Approximate values from a learned model for materials that may not exist (not calculations)

formula  space group  case  method  result
PdGeGaIr  P21  (100) surface  ML-DFT-r2SCAN  *OH adsorption energy ΔE from r2SCAN -0.09 eV
Ni3B (10-10) surface  R-3c  -  ML-BEEF-vdW, on RPBE's structures  BEEF-vdW adsorption energy of OH -0.58 eV
Ca2Ti6Sm2Zr2C15 (10-4) surface  P2/m  -  ML-RPBE  OH adsorption energy (RPBE) -1.84 eV
La2PtAs (010) surface  Cmcm  -  ML-RPBE  RPBE-calculated sulfur adsorption energy ΔE_S* -1.87 eV
VRu2Pd (112) surface  P4/mmm  -  ML-RPBE  CH3 adsorption energy (RPBE) 0.42 eV
Ti11Co4Ga9 (010) surface  Cmmm  -  ML-DFT-r2SCAN  adsorption energy E_ads of H at the r2SCAN level -0.88 eV
K2Rb2Th2Se3S3 (01-15) surface  R3  -  ML-DFT-r2SCAN  adsorption energy E_ads of H at the r2SCAN level 0.63 eV
Al26V12Zn14Re7Ir (11-20) surface  P3m1  -  ML-RPBE  OH adsorption energy (RPBE) -1.22 eV
Mg6Sc2Ga9Rh3Au8 (001) surface  C2/m  -  ML-DFT-r2SCAN  adsorption energy E_ads of H at the r2SCAN level -0.07 eV
Zr2Ga2Si2Ni5As3 (041) surface  Pbam  -  ML-DFT-r2SCAN  *NH2 adsorption energy ΔE from r2SCAN -1.01 eV
Sc5RuRh4  P4/mmm  (100) surface  ML-RPBE  CO adsorption energy (RPBE) -2.23 eV
Fe2Co2Ga (11-21) surface  P6/mmm  -  ML-RPBE  RPBE-calculated oxygen adsorption energy ΔE_O* -0.39 eV
YMnSb3 (100) surface  Pbcm  -  ML-DFT-r2SCAN  adsorption energy E_ads of F at the r2SCAN level -2.00 eV
CoLi (111) surface  Cmcm  -  ML-BEEF-vdW, on RPBE's structures  BEEF-vdW adsorption energy of OH -1.42 eV
In2Te5 (001) surface  C2/c  -  ML-RPBE  CO adsorption energy (RPBE) 0.05 eV
CuSi2  I4/mmm  (001) surface  ML-DFT-r2SCAN  *CO adsorption energy ΔE from r2SCAN -0.48 eV